Estimated by a model fitted to DFT

estimated HSE06 hybrid DFT run on zinc-blende ZnTe, diffusion of interstitial phosphorus, charge state +1 finished: migration barrier = 0.67 eV
ML-HSE06 hybrid DFT run on AlAs [F-43m], Sn migration by the interstitial mechanism, zinc-blende, charge 0 finished: migration barrier = 1.01 eV
estimated r2SCAN meta-GGA run on diamond-cubic silicon, diffusion of interstitial arsenic, charge state +3 finished: migration barrier = 1.41 eV
ML-estimated HSE06 hybrid DFT run on zircon-type ZrSiO4, diffusion of interstitial arsenic, charge state +3 finished: migration barrier = 1.29 eV